Estimates, from a fitted model

Each compound, then its ML-estimated band gap energy [electron volts]
Sr2Gd4InSbO12 4.48
AgSc0.02Bi0.98SO 1.52
CsTa2.94Sb0.06Te2O12 3.85
Sc2Ge2Te5 0.53
O2P2S3Sr2 3.15
Na2Te2Se2O11 3.52
InAl0.9Ga0.1Fe2O6 2.13
BaCuSeBr 2.72
Be0.95Co0.05Zn3Te4 2.43
FRhS 1.52
Ir2Br2O 1.04
Sr3S3ClO8 5.40
BaGeN2 3.27
SeS0.46Ca0.54 1.80
CdSeI 2.26
CoGa2Te4 1.00